{"compound": "CuCeH3", "space_group": "No. 221", "method": "ML-DFT-r2SCAN", "elastic constant C11 [GPa]": 152}
{"compound": "Tl3CdMg4", "space_group": "No. 123", "method": "ML-DFT-r2SCAN", "elastic constant C11 [GPa]": 55}
{"compound": "Ca5SiO4Br6", "space_group": "No. 15", "method": "ML-r2SCAN+rVV10", "elastic constant C11 [GPa]": 66}
{"compound": "ZnAg2GeTe4", "space_group": "No. 121", "method": "ML-r2SCAN+rVV10", "elastic constant C11 [GPa]": 60}
{"compound": "FeGa14AlMn2B", "space_group": "No. 99", "method": "ML-DFT-r2SCAN", "elastic constant C11 [GPa]": 142}
{"compound": "HfMnC2", "space_group": "P4/mmm", "method": "ML-DFT-r2SCAN", "elastic constant C11 [GPa]": 508}
{"compound": "InPt2Hf2", "space_group": "No. 136", "method": "ML-DFT-r2SCAN", "elastic constant C11 [GPa]": 242}
{"compound": "GaLiAs2O7", "space_group": "No. 5", "method": "ML-DFT-r2SCAN", "elastic constant C11 [GPa]": 193}
{"compound": "Dy2Al11Fe8Au2", "space_group": "P4/mmm", "method": "ML-DFT-r2SCAN", "elastic constant C11 [GPa]": 207}
{"compound": "C4H8MgCl2N8", "space_group": "No. 14", "method": "ML-r2SCAN+rVV10", "elastic constant C11 [GPa]": 40}
{"compound": "Ga3AuCa2", "space_group": "No. 8", "method": "ML-DFT-r2SCAN", "elastic constant C11 [GPa]": 107}
{"compound": "GaCo3Mg2", "space_group": "No. 194", "method": "ML-DFT-r2SCAN", "elastic constant C11 [GPa]": 212}
{"compound": "Mo2Be", "space_group": "I4/mcm", "method": "ML-DFT-r2SCAN", "elastic constant C11 [GPa]": 438}
{"compound": "BaYAg2Au5", "space_group": "P-1", "method": "ML-DFT-r2SCAN", "elastic constant C11 [GPa]": 107}
{"compound": "C12H12CoN2O6Ta2", "space_group": "No. 2", "method": "ML-r2SCAN+rVV10", "elastic constant C11 [GPa]": 35}
{"compound": "InBaGe", "space_group": "No. 121", "method": "ML-DFT-r2SCAN", "elastic constant C11 [GPa]": 72}
{"compound": "Rh4Ni6Ga3ZrY9", "space_group": "No. 160", "method": "ML-DFT-r2SCAN", "elastic constant C11 [GPa]": 149}
{"compound": "AlRuYb", "space_group": "No. 62", "method": "ML-DFT-r2SCAN", "elastic constant C11 [GPa]": 144}
{"compound": "CoGeF6", "space_group": "R-3", "method": "ML-r2SCAN+U", "elastic constant C11 [GPa]": 68}
{"compound": "Mg6Sr3As2P4O24", "space_group": "No. 225", "method": "ML-r2SCAN+U", "elastic constant C11 [GPa]": 215}
{"compound": "SnNiPd", "space_group": "No. 69", "method": "ML-DFT-r2SCAN", "elastic constant C11 [GPa]": 217}
{"compound": "Ba3WP6O24", "space_group": "No. 59", "method": "ML-r2SCAN+U", "elastic constant C11 [GPa]": 69}
{"compound": "Ga4AuCa", "space_group": "No. 63", "method": "ML-DFT-r2SCAN", "elastic constant C11 [GPa]": 120}
{"compound": "MoWAlO6", "space_group": "No. 7", "method": "ML-r2SCAN+U", "elastic constant C11 [GPa]": 348}